ML-DFT-r2SCAN gives Zr2ClS2 (R-3m) a resistivity ρ at 300 K of 128 μΩ-cm.